compound; functional; density ρ [g/cm³]
amorphous Si7Sb56Se37; an ML model of a learned potential; 5.28
amorphous (La2O3)0.415(SiO2)0.462(Sc2O3)0.123; an ML model of a learned potential; 4.98
amorphous Sr55Y26Si19 oxide; an ML model of a learned potential; 4.29
amorphous Si0.88Sc0.12O1.225N0.476; an ML model of a learned potential; 2.63